Approximate values from a learned model (not calculations):

Calculations on SZr₅C₅ (C2/m, no. 12) with ML-r2SCAN yield an Im ε_inter at ħω = 2 eV of 12.7. With ML-r2SCAN, we obtain for Ca₂NiZn₂ (C2/m, no. 12) an Im ε_inter at ħω = 2 eV of 13.4. Calculations on CaPd₃P (P4/m, no. 83) with ML-r2SCAN yield an Im ε_inter at ħω = 2 eV of 17.2. Calculations on BaYNbIr₂ (I4̄m2, no. 119) with ML-r2SCAN yield an Im ε_inter at ħω = 2 eV of 15.5. Calculations on TiRuZn (P4/nmm, no. 129) with ML-r2SCAN yield an Im ε_inter at ħω = 2 eV of 34.8. Calculations on BaSn₃S₄ (Cmmm, no. 65) with ML-r²SCAN+rVV10 yield an Im ε_inter at ħω = 2 eV of 9.4. Calculations on SrIn4Al2 (Immm) with ML-r2SCAN yield an Im ε_inter at ħω = 2 eV of 34.2. Calculations on SrLa₂GaN (P4/mmm, no. 123) with ML-r²SCAN+rVV10 yield an Im ε_inter at ħω = 2 eV of 15.8. Calculations on LaNbO₂ (Pnma, no. 62) with ML-r2SCAN yield an Im ε_inter at ħω = 2 eV of 10.5. Calculations on PdCu4Ag (F-43m) with ML-r2SCAN yield an Im ε_inter at ħω = 2 eV of 17.6. Calculations on K₆PdSn₂ (R3̄m, no. 166) with ML-r2SCAN yield an Im ε_inter at ħω = 2 eV of 9.3. With ML-r²SCAN+rVV10, we obtain for Zr₃CBi₂ (Immm, no. 71) an Im ε_inter at ħω = 2 eV of 16.6. Calculations on Zr₂CoRu (F222, no. 22) with ML-r2SCAN yield an Im ε_inter at ħω = 2 eV of 27.0. With ML-r2SCAN, we obtain for Sr₂Zr₄Zn₃Si₃Ge₄Ir₆ (P31m, no. 157) an Im ε_inter at ħω = 2 eV of 15.8. Calculations on PrMo₆Se₈ (R3̄, no. 148) with ML-r2SCAN yield an Im ε_inter at ħω = 2 eV of 10.8. Calculations on La₄ZnIn₂AgRu₂ (P2₁/m, no. 11) with ML-r2SCAN yield an Im ε_inter at ħω = 2 eV of 20.3.